Estimates for ideal, clean interfaces

We ran surrogate r²SCAN+rVV10 on an ErAs (100)/CsAu (110) stack (remark: this method failed a lab check: work of separation) and found that its work of separation is 0.6 J/m².